Rough figures, taken from calculations and perturbed at random.

The (0/-1) acceptor level below the conduction band for the Ta-La pair (TaHf–LaHf) in monoclinic hafnium oxide, according to approximate hybrid DFT (HSE06), is about 1.01 eV.
Approximate hybrid DFT (HSE06) binding energy Eb (isolated defects minus complex) for neutral defects for the Ca-As pair (CaGa–AsN) in α-gallium nitride (remark: As_N–Ca_Ga can rearrange into a lower defect): 0.24 eV.
The approximate r2SCAN+rVV10 with HSE06 band edges value of the conduction band discontinuity ΔEc (positive if higher in Mo0.25W0.75Te2) for a bilayer with W0.75Mo0.25Te2 on top of WSSe is 0.06 eV.
Approximate DFT (r2SCAN) ΔE_seg (deepest site) for Ti with F in solid solution (900 K): about -0.25 eV.
Turning to Mg interstitial migration in polar orthorhombic hafnium oxide (Pca21, +2 charge state), the approximate DFT (r2SCAN) migration energy barrier along the [0 0 1] direction amounts to about 2.26 eV.
Turning to Ge on Si's site next to a vacancy of Si in diamond cubic Si (Fd-3m), the approximate hybrid DFT (HSE06) binding energy Eb (isolated defects minus complex) for neutral defects amounts to 0.67 eV.
With approximate r2SCAN (VASP, on a learned potential's structure, coarse mesh), the segregation energy per point defect for a Σ9(114) molybdenum grain boundary with oxygen in interstice 1 and carbon in interstice 3 is -1.94 eV.
Approximate DFT (r2SCAN) puts the Em (3D) for Ge-vacancy-assisted migration of Ge-site C in diamond-cubic germanium (Fd-3m, -2 charge state) at about 1.70 eV.
The short answer is that the approximate DFT (r2SCAN) migration energy barrier along the [0 1 0] direction for Ta interstitial migration in ordered crystalline IGZO (P2/m, +5 charge state) (remark: The r2SCAN search in the smaller supercell gave a path whose top lies 0.4 eV above this path's highest saddle in that same cell; In r2SCAN a form with the displaced host atom further from the guest, or the host further rearranged, lies up to 1.2 eV below the lowest compact form) is about 1.86 eV.
